Q: What does ML-r2SCAN give for a (001) slab of Fe-Ni-Au compound Fe₃Ni₄Au (No. 123)?
A: The WF is 4.7 eV.

Task: estimate the ML-r2SCAN result for Fe₃Co deposited on a-SiO₂ (remark: a learned potential made the glass; this method failed a lab check).
Answer: eWF 4.2 eV

Task: estimate the ML-r²SCAN with HSE06 band edges result for the hydrogen interstitial (Hᵢ) in K₂UO₄ (potassium uranium oxide) (No. 139) (remark: further charges may be stable).
Answer: (0/+) charge transition level above the VBM 2.5 eV

Task: estimate the ML-r2SCAN result for Ta in Al at 550 K.
Answer: grain boundary segregation free energy -0.3 eV

Task: estimate the ML-r2SCAN result for Ra3PbSn4O12 (P4mm).
Answer: shear modulus G 91 GPa

Task: estimate the ML-r²SCAN+rVV10 result for amorphous nickel-silicon (49 at.% Ni and 51 at.% Si, 2.334 g/cc) (remark: a learned potential made the glass).
Answer: Young modulus 147 GPa

Task: estimate the ML model of a dielectric-dependent hybrid + spin-orbit coupling result for the β-Ga₂O₃–β-Al₁.₅Ga₀.₅O₃ heterointerface on a (001) β-Al₀.₇₅In₀.₂₅GaO₃ substrate (remark: this method failed a lab check).
Answer: valence-band offset (β-Ga₂O₃ minus β-Al₁.₅Ga₀.₅O₃) 0.3 eV

Q: What does ML-r2SCAN give for the (011) surface of HfGeO4 (P2/c)?
A: The ionization potential is 7.3 eV.

Task: estimate the ML-r2SCAN result for NdSc₂Co₄Si (neodymium scandium cobalt silicide) (No. 129).
Answer: E_form -0.3 eV per atom

Q: What does ML-r²SCAN with HSE06 band edges give for ScPd in contact with β-Ga₂O₃(100) (remark: this method failed a lab check)?
A: The n-type SBH is 0.0 eV.

Q: What does ML-r2SCAN give for Ta₃Nb deposited on a-SiO₂ (remark: a learned potential made the glass)?
A: The unrelaxed W_sep is 2.6 J m⁻².

Q: What does ML-r²SCAN+rVV10 give for UTeSe3 (P21/m)?
A: The B0 is 27 GPa.